These calculated values have been blurred a little, so none is exact

crystal  symmetry  case  method  remark  result
ZnTe  F-43m  Se migration by the vacancy mechanism, zinc-blende, on Te's site, paired with a vacancy of Te, charge 0  approximate HSE06  -  hopping barrier for long-range diffusion (in all three dimensions) 1.4 eV
ZnSe  F-43m  arsenic migration by the interstitial mechanism, zinc-blende, charge -1  approximate r2SCAN  In r2SCAN, at the highest saddle, a mostly filled level lies 0.18 eV above the host's conduction edge, so with that method's gap the defect may not hold this charge there  activation energy for migration (in all three dimensions) 0.6 eV
bulk 2H-MoS2  -  mobile interstitial Ni [0]  approximate HSE06  -  long-range migration barrier (within the (0 0 1) plane) 1.33 eV